# Predictions of a model fitted to DFT

- Hf–Zr–Al–La–O glass (15.2 at.% Hf, 7.8 at.% Zr, 7.8 at.% Al, 4.6 at.% La and 64.6 at.% O): ML-r²SCAN+rVV10 (remark: a learned potential made the glass) E-modulus 133 GPa
- Y–Si–O–N glass (21.5 at.% Y, 19.8 at.% Si, 32.3 at.% O and 26.4 at.% N): ML-r²SCAN+rVV10 (remark: a learned potential made the glass) E-modulus 125 GPa
- Ge–Si–W–O glass (26.7 at.% Ge, 3.6 at.% Si, 2.3 at.% W and 67.4 at.% O): ML-r²SCAN+rVV10 (remark: a learned potential made the glass) E-modulus 44 GPa
- amorphous Si86C7N7 at 2.165 g/cm³: ML-r²SCAN+rVV10 (remark: a learned potential made the glass) E-modulus 111 GPa